Estimated by a model fitted to DFT

Crystal, Method, Remark, Result
pyrite CuS2(100)/orthorhombic SrHfO3(101) stack, surrogate r2SCAN+rVV10, this method failed a lab check: work of separation, ideal work of separation (W_sep) 0.79 J m⁻²
TiN(110) (rock salt type)/Zr(0001) interface, surrogate r2SCAN+rVV10, "this method has passed no lab check, and failed one on pairs that react", separation work 4.22 J m⁻²
bct In(001)/orthorhombic HfSi2(021) stack, surrogate r2SCAN+rVV10, -, ideal work of separation (W_sep) 1.3 J m⁻²
orthorhombic YGe3(001)/rhombohedral NaLuS2(0001) stack, surrogate r2SCAN+rVV10, this method failed a lab check: work of separation, ideal work of separation (W_sep) 0.81 J m⁻²
B-terminated ZrB2(0001) (aluminium diboride type)/Au(111) interface, surrogate r2SCAN+rVV10, "this method has passed no lab check, and failed one on pairs that react", separation work 2.75 J m⁻²
TaN-terminated TaN(0001) (ε-TaN structure)/Ir(001) interface, surrogate r2SCAN+rVV10, "this method has passed no lab check, and failed one on pairs that react", separation work 3.21 J m⁻²
tetragonal AgInSe2(110)/cubic TiNiSn(110) stack, surrogate r2SCAN+rVV10, -, ideal work of separation (W_sep) 2.01 J m⁻²
La(111) on WO2(100) (tugarinovite structure), surrogate r2SCAN+rVV10, "this method has passed no lab check, and failed one on pairs that react", separation work 2.24 J m⁻²
fcc Cu(111)/rhombohedral Sr2NBr(10-14) stack, surrogate r2SCAN+rVV10, this method failed a lab check: work of separation, ideal work of separation (W_sep) 1.08 J m⁻²
Im-3m Cs(110) on Fm-3m TiC(100), surrogate r2SCAN+rVV10, -, ideal work of separation (W_sep) 0.62 J m⁻²
Pb(001) on LiF(001) (rock salt structure), surrogate r2SCAN+rVV10, this method failed a lab check: a work of adhesion's change between two substrates, separation work 0.23 J m⁻²
cubic TaN(100)/cubic LaPb3(100) stack, surrogate r2SCAN+rVV10, -, ideal work of separation (W_sep) 1.32 J m⁻²
rhombohedral KLaTe2(10-11)/tetragonal La2O2Te(103) stack, surrogate r2SCAN+rVV10, -, ideal work of separation (W_sep) 0.69 J m⁻²
hexagonal Ti(10-11)/scheelite-type SrZnF4(112) stack, surrogate r2SCAN+rVV10, this method failed a lab check: work of separation, ideal work of separation (W_sep) 2.24 J m⁻²
Ti-terminated Ti2AlN(0001) (211 MAX type)/Sr(001) interface, surrogate r2SCAN+rVV10, "this method has passed no lab check, and failed one on pairs that react", separation work 1.84 J m⁻²
hexagonal YSi2(11-20)/β-Co(100) stack, surrogate r2SCAN+rVV10, -, ideal work of separation (W_sep) 3.42 J m⁻²